- UO3 (space group P-1): ML-r2SCAN highest polar longitudinal frequency 901 cm-1
- Rb6Sr3Mn3Zn5Se6O26 (space group Pmmn): ML-r²SCAN+U and HSE06 highest polar longitudinal frequency 830 cm-1